Machine-learning estimates, not calculations

Calculations on the calcium-selenium pair (CaGa–SeO) in monoclinic Ga2O3 with estimated HSE (remark: shallow levels aren't counted) yield a (4+/3+) charge transition level below the CBM of 3.57 eV.